Properties predicted by machine learning for materials that may not exist (not calculations)

hexagonal Zr2SnC(10-12) (P63/mmc, #194) by ML-DFT-r2SCAN → specific surface energy 1.83 J/m²
HfSc3 (P6/mmm), (11-20) surface by ML-DFT-r2SCAN → specific surface energy 1.43 J/m²
trigonal Mg8Hg2SeS9(11-20) (P3m1, #156) by ML-DFT-r2SCAN → specific surface energy 0.54 J/m²
orthorhombic Th3OsB7(010) (Cmcm, #63) by ML-DFT-r2SCAN → specific surface energy 1.74 J/m²
tetragonal NdAg3As(001) (P4/nmm, #129) by ML-r2SCAN+rVV10 → specific surface energy 1.06 J/m²
orthorhombic Mn3Pt4Ga(010) (Pmmm, #47) by ML-DFT-r2SCAN → specific surface energy 1.92 J/m²
tetragonal Ga8NHf3(112) (P4/mmm, #123) by ML-DFT-r2SCAN → specific surface energy 1.06 J/m²
rhombohedral La2GeNbO3N3(11-20) (R3, #146) by ML-DFT-r2SCAN → specific surface energy 1.38 J/m²
monoclinic Ag8Sn3(105) (P21/m, #11) by ML-DFT-r2SCAN → specific surface energy 0.67 J/m²
tetragonal Ti14Bi16Ru2C7N(201) (P4/mmm, #123) by ML-DFT-r2SCAN → specific surface energy 0.50 J/m²
K2ZrCl4F2 (C2/m), (001) surface by ML-r2SCAN+rVV10 → specific surface energy 0.16 J/m²
tetragonal Pd2PtSb(105) (P4/mmm, #123) by ML-DFT-r2SCAN → specific surface energy 0.86 J/m²
tetragonal NbRuRhSn(100) (I-4m2, #119) by ML-DFT-r2SCAN → specific surface energy 1.82 J/m²
tetragonal Ti2RhCuSb2(101) (I-42d, #122) by ML-r2SCAN+rVV10 → specific surface energy 1.74 J/m²
orthorhombic Na3CrN3(510) (Cmc21, #36) by ML-DFT-r2SCAN → specific surface energy 0.66 J/m²
tetragonal NiO2(100) (P42/mnm, #136) by ML-DFT-r2SCAN → specific surface energy 1.36 J/m²
cubic CaSe2(201) (Pa-3, #205) by ML-r2SCAN+rVV10 → specific surface energy 0.59 J/m²
Zr2Ta4Zn3C3 (C2/c), (100) surface by ML-DFT-r2SCAN → specific surface energy 2.15 J/m²
rhombohedral Ni6ZnCu8(10-10) (R-3, #148) by ML-DFT-r2SCAN → specific surface energy 1.86 J/m²
monoclinic Lu6In5BO18(20-1) (Cm, #8) by ML-DFT-r2SCAN → specific surface energy 0.96 J/m²
TiVMnCo (P4mm), (001) surface by ML-DFT-r2SCAN → specific surface energy 2.48 J/m²
orthorhombic Ir4B3(100) (Fmm2, #42) by ML-DFT-r2SCAN → specific surface energy 2.07 J/m²
tetragonal MnV5Zn2(114) (I4/mmm, #139) by ML-DFT-r2SCAN → specific surface energy 2.20 J/m²
orthorhombic Na4MgWO6(100) (Fdd2, #43) by ML-r2SCAN+rVV10 → specific surface energy 1.00 J/m²